These calculated values have been blurred a little, so none is exact

approximate HSE06 gives substitutional gold complexed with substitutional phosphorus in Si (remark: at or just beyond a band edge in HSE06) an ε(-2/-1) − Ev of 0.89 eV.

approximate HSE06 predicts that a magnesium atom occupying an aluminum lattice site complexed with a scandium atom occupying an aluminum lattice site in AlN has an ε(-1/0) − Ev of 0.87 eV.